Rough figures, taken from calculations and perturbed at random

Formula & Symmetry & System & Method & Remark & Result \\
\hline
wurtzite AlN & - & (Zr_Al–Zr_Al) defect complex & approximate HSE06 & - & complex binding energy (positive = bound) for Zr_Al^{+} + Zr_Al^{+} -> (Zr_Al-Zr_Al)^{2+} -0.39 eV \\
monoclinic HfO2 & P2_1/c, No. 14 & (C_O–F_i) defect complex & approximate HSE06 & C_O–F_i can rearrange into a lower defect; F_i can rearrange into a lower defect & complex binding energy (positive = bound) for C_O^{2-} + F_i^{-} -> (C_O-F_i)^{3-} -0.37 eV \\
α-quartz SiO2 & - & (C_O–F_i) defect complex & approximate HSE06 & C_O–F_i can rearrange into a lower defect & (0/-) defect level above the top of the valence band 5.25 eV \\
wurtzite GaN & - & (B_Ga–Li_Ga) defect complex & approximate HSE06 & - & complex binding energy (positive = bound) for Fermi energy at mid-gap -0.03 eV \\
β-Ga2O3 & C2/m, No. 12 & (Zr_Ga–V_Ga) defect complex & approximate HSE06 & Zr_Ga–v_Ga can rearrange into a lower defect; v_Ga can rearrange into a lower defect & complex binding energy (positive = bound) for neutral pair from neutral constituents 2.8 eV \\
theta-Al2O3 & - & (N_O–V_O) defect complex & approximate HSE06 & - & complex binding energy (positive = bound) for N_O^{-} + V_O^{0} -> (N_O-V_O)^{-} 0.7 eV \\
zinc-blende InP & - & In-vacancy-assisted migration of In-site Be, 4- charge state & approximate HSE06 & The guest and the vacancy have formal charges of one sign, so they may repel, and be kept together only by the definition & energy barrier for three-dimensional migration 2.18 eV \\